Estimated by a model fitted to DFT

Task: estimate the ML-estimated r2SCAN+rVV10 result for Pn-3m SiC2N4(110) on R-3m CuRhO2(10-14).
Answer: work of separation 0.81 J/m²

Task: estimate the ML-estimated r2SCAN+rVV10 result for the Sr-ended cubic perovskite-structured SrMoO3(001)–V(110) interface (remark: this method has passed no lab check, and failed one on pairs that react).
Answer: work of separation 1.79 J/m²

Task: estimate the ML-estimated r2SCAN+rVV10 result for Li(110) on TaC(110) (rock salt structure) (remark: this method has passed no lab check, and failed one on pairs that react).
Answer: work of separation 2.88 J/m²

Q: What does ML-estimated r2SCAN+rVV10 give for rhombohedral CaPdF6(01-12) on rocksaline MgMoN2(0001)?
A: The work of separation is 4.85 J/m².

Task: estimate the ML-estimated r2SCAN+rVV10 result for P43212 Cu2S(101) on Pm-3m BaSnO3(100).
Answer: work of separation 0.85 J/m²

Q: What does ML-estimated r2SCAN+rVV10 give for orthorhombic TiGe2(111) on orthorhombic AlGaN2(010) [wurtzite (10-10)] (remark: this method failed a lab check: work of separation)?
A: The work of separation is 1.54 J/m².

Task: estimate the ML-estimated r2SCAN+rVV10 result for I4/mmm Rb2HgO2(110) on Fdd2 Au2O3(010).
Answer: work of separation 1.87 J/m²

Q: What does ML-estimated r2SCAN+rVV10 give for tetragonal CrO2(110) on perovskite Ti3AlN(110)?
A: The work of separation is 5.32 J/m².

Q: What does ML-estimated r2SCAN+rVV10 give for NaCl-type NdS(100) on face-centered cubic Ag(100)?
A: The work of separation is 1.29 J/m².

Q: What does ML-estimated r2SCAN+rVV10 give for trigonal Ni2In3(0001) on orthorhombic YCuS2(001) (remark: this method failed a lab check: work of separation)?
A: The work of separation is 0.8 J/m².

Task: estimate the ML-estimated r2SCAN+rVV10 result for Cmcm TaB(001) on P-6m2 TaN(11-20).
Answer: work of separation 3.83 J/m²

Task: estimate the ML-estimated r2SCAN+rVV10 result for C2/m Nb2Se(001) on I4/mcm TiSb2(101).
Answer: work of separation 1.17 J/m²

Q: What does ML-estimated r2SCAN+rVV10 give for orthorhombic Pt2Ge3(201) on fluorite-type PrH2(111)?
A: The work of separation is 1.95 J/m².

Task: estimate the ML-estimated r2SCAN+rVV10 result for α-Ti2Se(010) on tetragonal FePd(101).
Answer: work of separation 2.96 J/m²

Task: estimate the ML-estimated r2SCAN+rVV10 result for delafossite PtCoO2(01-12) on rhombohedral RbSmO2(0001) (remark: this method failed a lab check: work of separation).
Answer: work of separation 0.58 J/m²

Q: What does ML-estimated r2SCAN+rVV10 give for P63/mmc PdTe(10-10) on Pnma Sr3SiO(100) (remark: this method failed a lab check: work of separation)?
A: The work of separation is 1.41 J/m².

Q: What does ML-estimated r2SCAN+rVV10 give for Fd-3m Si(110) on C2/m MgV2O6(10-1)?
A: The work of separation is 1.57 J/m².

Task: estimate the ML-estimated r2SCAN+rVV10 result for trigonal Te(10-10) on orthorhombic ThSe2(101).
Answer: work of separation 0.33 J/m²

Q: What does ML-estimated r2SCAN+rVV10 give for cubic LaPt2(110) on rhombohedral BiI3(01-12) (remark: this method failed a lab check: work of separation)?
A: The work of separation is 1.83 J/m².

Q: What does ML-estimated r2SCAN+rVV10 give for hexagonal SrPd5(0001) on fcc Cu(110)?
A: The work of separation is 3.49 J/m².

Task: estimate the ML-estimated r2SCAN+rVV10 result for monoclinic TaSb2(20-1) on monoclinic MoO2(10-1).
Answer: work of separation 0.88 J/m²

Task: estimate the ML-estimated r2SCAN+rVV10 result for P-3m1 Sc2C(0001) on P3121 IrGe4(10-11).
Answer: work of separation 2.9 J/m²

Q: What does ML-estimated r2SCAN+rVV10 give for hexagonal Nb3Se4(10-10) on spinel ZnRh2O4(110) (remark: this method failed a lab check: work of separation)?
A: The work of separation is 2.2 J/m².

Task: estimate the ML-estimated r2SCAN+rVV10 result for cubic TiRu(110) on tetragonal InGaAs2(100) [zincblende (110)] (remark: this method failed a lab check: work of separation).
Answer: work of separation 2.69 J/m²